Estimates, from a fitted model

Correction: the ML-estimated melting point of Dy₂₆In₉Ni₈ is 1015 kelvins.